Approximate values: calculated results with some random noise added.

Turning to a crystalline TaZrN2 gate electrode on a-HfO2, interfacial oxygen 2 nm⁻² (remark: a learned potential made the glass), the approximate DFT (r2SCAN) unrelaxed work of separation amounts to 2.72 J/m².
[approximate r²SCAN+rVV10] The unrelaxed work of separation for 1L-BiOI contacted by Ti(0001) is about 1.4 J/m².
Estimated unrelaxed work of separation for largely disordered Cd on amorphous ZrO2 with 2 O/nm² between them (remark: a learned potential made the glass) (approximate DFT (r2SCAN)): about 2.04 J/m².
The unrelaxed work of separation obtained with approximate r²SCAN+rVV10 for 1L-InSe contacted by Ru(10-11) (remark: the sheet didn't stay whole) is 3.70 J/m².
Property: unrelaxed work of separation; system: 1L-SnO contacted by PtTe2; approximate r²SCAN+rVV10 value: 0.69 J/m².
For crystalline Mo3ZrN4 on amorphous HfO2 with 7 O/nm² between them (remark: a learned potential made the glass), the approximate DFT (r2SCAN) unrelaxed work of separation is about 2.3 J/m².
The predicted unrelaxed work of separation for a Re3Bi gate electrode on a-ZrO2 (remark: a learned potential made the glass), using approximate DFT (r2SCAN), is 0.47 J/m².
For the unrelaxed work of separation of 1L-WS2 contacted by Tl(10-10), approximate r²SCAN+rVV10 yields about 0.1 J/m².
Note that the approximate r²SCAN+rVV10 unrelaxed work of separation for monolayer GeSe on Ru(11-20) (remark: the sheet didn't stay whole) is about 4.28 J/m².
Our approximate DFT (r2SCAN) estimate of the unrelaxed work of separation for a crystalline Ta3ZrC4 gate electrode on a-HfO2, interfacial oxygen 4.5 nm⁻² (remark: a learned potential made the glass) is about 2.8 J/m².
